Learned estimates of DFT results for materials that may not exist (not simulated directly):

Calculations on AsFe2H10K5 (space group P63/mmc) with ML-DFT (r2SCAN) yield a formation energy of -0.27 eV atom⁻¹.
Calculations on a (11-21)-oriented BrN3Pr4 surface (space group P63/mmc) with ML-DFT (r2SCAN) yield a γ_surf of 0.92 J/m².
Calculations on lanthanum-nitrogen glass (63 at.% La and 37 at.% N, ρ = 2.450 g/cm³) with ML-r2SCAN+rVV10 (remark: a learned potential made the glass) yield a formation energy per atom (E_form) of -0.99 eV atom⁻¹.
Calculations on NaBaSnNbO6 (space group F-43m) with ML-hybrid DFT (HSE06) yield a formation energy of -2.42 eV atom⁻¹.